ML estimates for real and hypothetical materials

We ran ML-r2SCAN shifted to the HSE06 gap on FrKF4 [C2/c] and found that its direct absorption onset at α = 1 μm⁻¹ is 3.99 eV. We ran ML-r2SCAN shifted to the HSE06 gap+SOC on Cs2Sr(TeO3)2 [R-3m] and found that its direct absorption onset at α = 1 μm⁻¹ is 4.78 eV. We ran ML-r2SCAN+rVV10 shifted to the HSE06 gap on AuGaI2 [Cc] and found that its direct absorption onset at α = 1 μm⁻¹ is 2.53 eV. When Cu2Sn10BH21C28N2 [P-1] is calculated with ML-r2SCAN+rVV10 shifted to the HSE06 gap, the direct absorption onset at α = 1 μm⁻¹ is 2.19 eV.